Machine-learning estimates, not calculations

| Crystal | Functional | Remark | Ideal work of separation [J/m²] |
|---|---|---|---|
| tetragonal Ti<sub>5</sub>Si<sub>4</sub>(101)/monoclinic Pt<sub>5</sub>Se<sub>4</sub>(001) junction | surrogate r2SCAN+rVV10 | - | 2.43 |
| cubic TbMg(100)/hexagonal GaN(10-10) junction | surrogate r2SCAN+rVV10 | this method failed a lab check: work of separation | 3.03 |
| hexagonal Y<sub>5</sub>Ge<sub>3</sub>(0001)/tetragonal TiAl(101) junction | surrogate r2SCAN+rVV10 | - | 2.3 |
| hexagonal Hf<sub>2</sub>S(10-10)/tetragonal Sn(101) junction | surrogate r2SCAN+rVV10 | - | 1.86 |
| I-42d ZnSnSb2(100) on Fd-3m Ge(100) | surrogate r2SCAN+rVV10 | - | 1.08 |
| hexagonal C(0001)/hexagonal WC(10-10) junction | surrogate r2SCAN+rVV10 | - | 0.68 |
| Cd(0001) in contact with scheelite-type BaWO<sub>4</sub>(101) | surrogate r2SCAN+rVV10 | this method failed a lab check: a work of adhesion's change between two substrates | 0.45 |
| Fm-3m Cu(111) on R-3m RbTmO2(0001) | surrogate r2SCAN+rVV10 | this method failed a lab check: work of separation | 0.42 |
| R-3m PdCoO2(01-12) on Fddd Sc2Te3(001) | surrogate r2SCAN+rVV10 | this method failed a lab check: work of separation | 1.69 |
| tetragonal Mo<sub>2</sub>N(001)/tetragonal V<sub>5</sub>Si<sub>3</sub>(100) junction | surrogate r2SCAN+rVV10 | - | 4.11 |
| orthorhombic PtSi(101)/hexagonal Ti<sub>2</sub>AlN(10-10) junction | surrogate r2SCAN+rVV10 | - | 2.22 |
| monoclinic NbSb<sub>2</sub>(20-1)/cubic Pd(110) junction | surrogate r2SCAN+rVV10 | - | 2.96 |
| cubic LaPb<sub>3</sub>(100)/rhombohedral RbLaO<sub>2</sub>(0001) junction | surrogate r2SCAN+rVV10 | this method failed a lab check: work of separation | 0.38 |
| tetragonal Y<sub>2</sub>BiO<sub>2</sub>(101)/rhombohedral CdCl<sub>2</sub>(0001) junction | surrogate r2SCAN+rVV10 | this method failed a lab check: work of separation | 0.48 |
| cubic Co(100)/cubic PbSe(110) junction | surrogate r2SCAN+rVV10 | this method failed a lab check: work of separation | 1.79 |
| cubic Tl₂PtCl₆(111)/trigonal Mg₃Sb₂(0001) interface | surrogate r2SCAN+rVV10 | - | 0.81 |